Compound, Symmetry, Method, r²SCAN energy gap without spin-orbit interaction [eV]
Sr5OS4, C2/m, ML-DFT-r2SCAN, 3.0
octalithium stannate (Li8SnO6), I-4, ML-DFT-r2SCAN, 4.3
P20H14F6Hg3N4, P-1, ML-DFT-r2SCAN, 2.4
CaLaAlO4, Cmcm, ML-DFT-r2SCAN, 3.6
Na3Li(C2O4)2, P-1, ML-DFT-r2SCAN, 3.9
Na2Ge2Se5, Pna2_1, ML-DFT-r2SCAN, 2.0
BaSeTe2, P-421m, ML-DFT-r2SCAN, 1.1
NaSnSbTe3, C2/m, ML-DFT-r2SCAN, 0.5
Rb2TiS2Se, P-1, ML-DFT-r2SCAN, 1.6
Ba2Sc2(B2O5)(BO3)2, C2/c, ML-DFT-r2SCAN, 4.0
Ba2CaIn2As4, C2/m, ML-DFT-r2SCAN, 0.5
K2Cu2SeO, Amm2, ML-DFT-r2SCAN, 1.6